crystal  space group  system  method  remark  result
ZnSe  P63mc  gold at the zinc position (Au(Zn)), Δμ at the growth limit of lowest defect ΔHf  ML-r2SCAN with HSE06 band edges  further charges may be stable  formation energy (EF = Eg/2) 0.8 eV
ordered Sn0.25Ge0.75O2  Immm  gallium at the tin position (Ga(Sn)), Δμ at the growth limit of lowest defect ΔHf  ML-r2SCAN with HSE06 band edges  further charges may be stable  formation energy (EF = Eg/2) 0.4 eV
orthorhombic Ca2Ge  -  yttrium at the calcium position (Y(Ca)), Δμ at the growth limit of lowest defect ΔHf  ML-r2SCAN with HSE06 band edges  further charges may be stable  formation energy (EF = Eg/2) 0.0 eV
NaPO3  P-1  interstitial C, in the growth that favours it most  ML-r2SCAN with HSE06 band edges  further charges may be stable  formation energy (EF = Eg/2) 4.4 eV
ScTaO4  P2/c  interstitial Al  an ML model of the study of a defect (r2SCAN, against HSE06's band edges)  further charges may be stable  energy of formation of the defect with the Fermi energy at the gap centre, in the growth limit that favours it -1.3 eV
ordered In0.5Al0.5Sb  P-4m2  manganese at the indium position (Mn(In)), Δμ at the growth limit of lowest defect ΔHf  ML-r2SCAN+rVV10 with HSE06 band edges  further charges may be stable  formation energy (EF = Eg/2) 0.4 eV
Al2Se3  C2/m  hydrogen interstitial (H(i)), Δμ at the growth limit of lowest defect ΔHf  ML-r2SCAN with HSE06 band edges  further charges may be stable  formation energy (EF = Eg/2) 1.3 eV
Ca12Al14O33  I-4  niobium interstitial (Nb(i))  an ML model of the study of a defect (r2SCAN, against HSE06's band edges)  further charges may be stable  energy of formation of the defect with the Fermi energy at the gap centre, in the growth limit that favours it 1.9 eV